Rough figures, taken from calculations and perturbed at random.

Method: approximate r2SCAN+rVV10 with HSE06 band edges; property: conduction band offset of PtTe₂ with respect to WSe₂; structure: monolayer PtTe₂ stacked on monolayer WSe₂; value: about -0.18 eV.
The entry for monolayer GaSe stacked on monolayer MoSSe records the approximate r2SCAN+rVV10 with HSE06 band edges conduction band offset of GaSe with respect to MoSSe as about 0.57 eV.
If approximate r2SCAN+rVV10 with HSE06 band edges is used for monolayer WSSe stacked on monolayer GaTe, the resulting conduction band offset of WSSe with respect to GaTe is 0.7 eV.
For the conduction band offset of PtSSe with respect to MoTe₂ for monolayer PtSSe stacked on monolayer MoTe₂, the approximate r2SCAN+rVV10 with HSE06 band edges value is -0.3 eV.
For the conduction band offset of GeH with respect to MgPSe₃ for monolayer GeH stacked on monolayer MgPSe₃, the approximate r2SCAN+rVV10 with HSE06 band edges value is 0.08 eV.
For monolayer Mo₀.₅W₀.₅Te₂ stacked on monolayer MoSe₂, we find the approximate r2SCAN+rVV10 with HSE06 band edges conduction band offset of Mo₀.₅W₀.₅Te₂ with respect to MoSe₂ to be 0.2 eV.
Applied to monolayer InOBr stacked on monolayer PtO₂, approximate r2SCAN+rVV10 with HSE06 band edges gives the conduction band offset of InOBr with respect to PtO₂ as about 0.55 eV.
Note that the approximate r2SCAN+rVV10 with HSE06 band edges conduction band offset of InSe with respect to phosphorene for monolayer InSe stacked on monolayer phosphorene is about -0.30 eV.
With exchange and correlation described by approximate r2SCAN+rVV10 with HSE06 band edges, the conduction band offset of MgAl₂S₄ with respect to PtTeSe for MgAl2S4 on PtTeSe is about 1.47 eV.
For monolayer MoTeS stacked on monolayer PtTe₂ (remark: unreliable, as it has next to no gap), approximate r2SCAN+rVV10 with HSE06 band edges gives the conduction band offset of MoTeS with respect to PtTe₂ as about -0.41 eV.
The conduction band offset of MgI₂ with respect to ZrSe₂ obtained with approximate r2SCAN+rVV10 with HSE06 band edges for monolayer MgI₂ stacked on monolayer ZrSe₂ is 2.5 eV.
The approximate r2SCAN+rVV10 with HSE06 band edges number for the conduction band offset of MgBr₂ with respect to WTeSe of MgBr2 on WTeSe is 1.24 eV.
For a system consisting of monolayer WS₂ stacked on monolayer Sb₂Te₂Se, the approximate r2SCAN+rVV10 with HSE06 band edges conduction band offset of WS₂ with respect to Sb₂Te₂Se is 1.1 eV.
Evaluating the conduction band offset of PbO with respect to SiH for monolayer PbO stacked on monolayer SiH with approximate r2SCAN+rVV10 with HSE06 band edges gives about 1.0 eV.
The approximate r2SCAN+rVV10 with HSE06 band edges result for the conduction band offset of Sb₂Te₃ with respect to MoSi₂N₄ of monolayer Sb₂Te₃ stacked on monolayer MoSi₂N₄ is about -0.22 eV.
